Machine-learning estimates (not calculations)

ML-HSE06 + SOC gives an In<sub>x</sub>Ga<sub>1−x</sub>N (x = 0.125)/AlN heterostructure, (0001) orientation, at the in-plane lattice constant of ZnO (remark: this method failed a lab check) a hole barrier from the first layer into the second of 0.53 eV. ML-r2SCAN+rVV10 predicts that titanium monoboride (111) (space group Fm-3m) has a surface energy of 3.08 J/m2. ML-r²SCAN predicts that Au at infinite dilution in fcc gallium has a heat of solution from its element of -0.05 eV. ML-HSE gives Te replacing P (TeP) in Ba<sub>3</sub>Sn<sub>2</sub>P<sub>4</sub> (space group P2<sub>1</sub>/c) (remark: further charges may be stable) a transition level above valence band (+1/0) of 1.30 eV. ML-r²SCAN predicts that a neutral O monovacancy (VO) in CdZn<sub>11</sub>W<sub>12</sub>O<sub>48</sub> (space group C2) (oxygen chemical potential at its upper limit) has a defect formation energy of 4.27 eV. ML-r2SCAN+rVV10 on a learned potential's paths predicts that Bi migration by the interstitial mechanism in Sr2Bi3 (space group Cm) (path: the easiest) has a migration barrier of 0.19 eV. ML-r²SCAN gives Zr<sub>4</sub>AuAs (space group P4/mcc) an estimated band gap of 0.00 eV. ML-r²SCAN predicts that Ti<sub>16</sub>Po<sub>5</sub>P<sub>4</sub>Se<sub>15</sub> (space group P-1) has a bulk modulus of 54 GPa. ML-r²SCAN gives CuBa₂TeO₆ (space group P-1, No. 2) a mean electron mass of 6.1 m_e. ML-r2SCAN+D3 gives a-Ga–Sb (15 at.% Ga and 85 at.% Sb) (remark: a learned potential made the glass) an estimated gap without tail states of 1.08 eV. ML-HSE06 + SOC predicts that a Zn<sub>x</sub>Cd<sub>1−x</sub>Se (x = 0.0625)/GaP<sub>1−x</sub>Sb<sub>x</sub> (x = 0.1875) heterostructure, (001) orientation, at the in-plane lattice constant of Zn<sub>0.125</sub>Cd<sub>0.875</sub>Se (remark: this method failed a lab check) has a hole barrier from the first layer into the second of -1.00 eV. ML-r2SCAN+rVV10 with HSE06 band edges gives monolayer SnSe2 on TaS2 (remark: this method failed a lab check) an electron barrier of 0.92 eV. ML-r2SCAN+rVV10 with HSE06 band edges gives the interface between Ir(001) and BaSO<sub>4</sub>(001) (baryte type) an electron barrier of 4.63 eV. ML-r²SCAN gives Ta<sub>6</sub>CrIn<sub>2</sub> (space group Pm) a plasma frequency of 2.49 eV. ML-r2SCAN+rVV10 with HSE06 band edges gives the interface between Ce(001) and SiC(110) (zinc blende structure) an electron barrier of 0.67 eV. ML-r2SCAN+rVV10 with HSE06 band edges predicts that a film of tetragonal BaHfN<sub>2</sub>(001) on tetragonal ZnGa<sub>2</sub>S<sub>4</sub>(100) has a valence offset (film less substrate) of 2.53 eV.